Neural-network predictions for possibly hypothetical materials (not calculations):

When the Ni$_3$Nb (30$\bar{3}$1) surface (space group #194) is calculated with ML-r2SCAN, the γ$_{surf}$ is 2.62 J/m2.
When the Rb$_2$As$_3$ (001) surface (space group #69) is calculated with ML-r²SCAN+rVV10, the γ$_{surf}$ is 0.25 J/m2.
When the Cr$_2$Si (011) surface (space group #70) is calculated with ML-r2SCAN, the γ$_{surf}$ is 1.92 J/m2.
When the Fe$_4$Si (131) surface (space group #69) is calculated with ML-r2SCAN, the γ$_{surf}$ is 2.19 J/m2.
We ran ML-r2SCAN on the In$_2$Sr$_5$Se$_6$ (112) surface (space group #141) and found that its γ$_{surf}$ is 0.43 J/m2.
When the (103) surface of Sn2Sb (space group Pmma) is calculated with ML-r2SCAN, the γ$_{surf}$ is 0.43 J/m2.
We ran ML-r2SCAN on the SnAlCuTe (011) surface (space group #24) and found that its γ$_{surf}$ is 0.49 J/m2.
When the Nb$_6$Sc$_{11}$N$_2$O$_{24}$ (114) surface (space group #119) is calculated with ML-r2SCAN, the γ$_{surf}$ is 1.39 J/m2.